LaTaON2 (P21/c, No. 14) by ML-r2SCANh -> electronic permittivity 8.1
BiS3 (P21/m) by ML-r2SCAN and r2SCAN+rVV10 -> electronic permittivity 11.9
VSi2O2N3 (Cmcm, No. 63) by ML-HSE06 hybrid DFT -> electronic permittivity 4.85
KLaTiS4 (P21/m, No. 11) by ML-HSE06 hybrid DFT -> electronic permittivity 4.57
Ba2SrCa2Si2N6 (C2/c, No. 15) by ML-r2SCAN meta-GGA -> electronic permittivity by r2SCAN 5.23
InBiH3F3 (P212121) by ML-r2SCAN meta-GGA -> electronic permittivity 3.87
Sr2Mg2Mn2TeO10 (C2/c, No. 15) by ML-HSE06 hybrid DFT -> electronic permittivity 3.55
Sr3Fe2N4 (Pnna, No. 52) by ML-r2SCAN meta-GGA -> electronic permittivity by r2SCAN 7.41
TbBi2O4Br (P4/mmm, No. 123) by ML-r2SCAN meta-GGA -> electronic permittivity 5.36
NbCoSe6 (C2, No. 5) by ML-HSE06 hybrid DFT -> electronic permittivity 11.0
Mg2SbVO6 (R3) by ML-HSE06 hybrid DFT -> electronic permittivity 3.84
NiTa2O6 (P42/mnm, No. 136) by ML-HSE06, on the structure from r2SCAN+U -> electronic permittivity 4.78
Ba2ScInSe5 (Cmc21) by ML-HSE06 hybrid DFT -> electronic permittivity 6.16
ScTaO4 (P2/c, No. 13) by ML-r2SCAN meta-GGA -> electronic permittivity by r2SCAN 4.59
Fr2MnGeTe4 (I-42m, No. 121) by ML-HSE06 hybrid DFT -> electronic permittivity 5.81
C9H15NO7 (P21) by ML-HSE06 hybrid DFT -> electronic permittivity 2.44
CdAlPS (Pmn21, No. 31) by ML-HSEsol -> electronic permittivity 6.21
GdAgP4O12 (P21/c, No. 14) by ML-r2SCAN+U and HSE06 -> electronic permittivity 2.70
C16H12O2S (P-1) by ML-HSE06 hybrid DFT -> electronic permittivity 3.12
Ba4Al6WO16 (I-4, No. 82) by ML-HSE06 hybrid DFT -> electronic permittivity 2.71
YPtF7 (P21, No. 4) by ML-HSE06 hybrid DFT -> electronic permittivity 2.47
USb2F12 (P-1, No. 2) by ML-HSE06 hybrid DFT -> electronic permittivity 2.48
Cs3Ca2F7 (I4/mmm, No. 139) by ML-r2SCAN meta-GGA -> electronic permittivity by r2SCAN 2.24
LiCuCdGeS4 (P21) by ML-r2SCAN meta-GGA -> electronic permittivity 6.03
Ba2Mg3O5 (Cmcm, No. 63) by ML-HSE06 hybrid DFT -> electronic permittivity 3.40
Zn3Fe4Mo6O24 (P-1, No. 2) by ML-r2SCAN+U and HSE06 -> electronic permittivity 4.27
HgIn2S4 (I-4, No. 82) by ML-r2SCAN and r2SCAN+rVV10 -> electronic permittivity 6.20
LiSr4Ti4N8F (P4nc, No. 104) by ML-HSE06 hybrid DFT -> electronic permittivity 6.10
YScS3 (Pnma) by ML-r2SCAN meta-GGA -> electronic permittivity 7.13
Hf7SnO16 (Cm, No. 8) by ML-r2SCAN meta-GGA -> electronic permittivity 4.44
CoMnGaO4 (P4122, No. 91) by ML-HSE06 hybrid DFT -> electronic permittivity 4.52
Be2Zn3Cd5Ge10N20 (Pmn21) by ML-r2SCAN meta-GGA -> electronic permittivity by r2SCAN 5.74